Output of a DFT surrogate for real and hypothetical materials (not first-principles results).

Calculations on Ga2Ge2SeS (Pnc2) with ML-r2SCAN shifted to the HSE06 gap yield a limiting efficiency of a 0.5-micrometre-thick solar cell based on the direct absorption spectrum of 24.0 %.
With ML-r2SCAN+rVV10, we obtain for W (110)/Ta₂O₅ (100) an interfacial spacing d of 1.65 Å.
Calculations on Pu16UMo3O40 (I4/m) with ML-DFT-HSE06 yield an estimated Eg (with SOC) of 1.15 eV.
With ML-DFT-r2SCAN, we obtain for CsScF₄ (No. 59) a valence-band density-of-states effective mass of 11.9 m_e.
Calculations on C18H13Cl2N3TeSe (P-1) with ML-r2SCAN + SOC yield a conduction band spin splitting parameter αc of 0.0000 eV Å.
Calculations on Fm3̄m Pt (100) on P4/mmm MnAl (001) with ML-r2SCAN+rVV10 yield a contact potential difference Φ(Pt) − Φ(MnAl) of 1.89 eV.
With ML-r2SCAN+rVV10, we obtain for HfGeSe4 (Cmc21) an electron effective mass along the c axis of 0.69 m_e.
With ML-DFT-r2SCAN, we obtain for Mn2Fe3Pt (P4/mmm) a minimum plasma energy ħω_p of 3.05 eV.